Machine-learning estimates, not calculations

cubic Y2O3 (Ia-3), Te on O's site next to interstitial Ni
functional: ML-estimated hybrid DFT (HSE06)
binding energy (positive if they attract) (Te_O(+4) + Ni_i(+2) → Te_O–Ni_i(+6)): -1.52 eV

zincblende zinc sulfide, Na incorporated on the Zn sublattice complexed with Ag incorporated on the Zn sublattice (NaZn–AgZn)
functional: ML-estimated hybrid DFT (HSE06)
binding energy (positive if they attract) (Ag_Zn(+1) + Na_Zn(-1) → Ag_Zn–Na_Zn(0)): 0.52 eV

CaF2 (Fm-3m), N on F's site next to Se on F's site
functional: ML-hybrid DFT (HSE06)
binding energy (positive if they attract) (N_F(-1) + Se_F(0) → N_F–Se_F(-1)): 1.81 eV

h-boron nitride, Fe interstitial defect complexed with Mn incorporated on the B sublattice (Fe_i–Mn_B)
functional: surrogate hybrid DFT (HSE06)
binding energy (positive if they attract) (Mn_B(-1) + Fe_i(+1) → Mn_B–Fe_i(0)): 2.65 eV

m-hafnium oxide, Mn interstitial defect complexed with F incorporated on the O sublattice (Mn_i–F_O)
functional: surrogate hybrid DFT (HSE06)
binding energy (positive if they attract) (F_O(0) + Mn_i(-1) → F_O–Mn_i(-1)): 0.71 eV

4H-SiC (P63mc), B on C's site next to interstitial Cr
functional: ML-predicted hybrid DFT (HSE06)
binding energy (positive if they attract) (between neutral defects): 2.96 eV

beta-gallium oxide, In incorporated on the Ga sublattice complexed with C incorporated on the Ga sublattice (InGa–CGa)
functional: surrogate hybrid DFT (HSE06)
binding energy (positive if they attract) (Fermi level at the conduction band's bottom): 0.21 eV

monoclinic zirconia, H interstitial defect complexed with a C interstitial defect (H_i–C_i)
functional: ML-estimated hybrid DFT (HSE06)
binding energy (positive if they attract) (C_i(+4) + H_i(+1) → C_i–H_i(+5)): -0.32 eV